## NiAs (nickel arsenide) (Pnma, no. 62), (001) facet
ML-r²SCAN results
tensile surface stress averaged over directions: 1.6 N/m

## Ga3AlPd4La2 (P-4m2, no. 115)
ML-r²SCAN results
interband ε2 (3 eV): 6.7

## TlCl(100) on rhombohedral Al2O3(01-12), fit 2
ML-r2SCAN+rVV10 results
shortest distance across: 2.5 Å

## film of BaSnO3(110) on BaS3(100), fit 2
ML-r2SCAN+rVV10 with HSE06 band edges results
conduction offset (film less substrate): -1.9 eV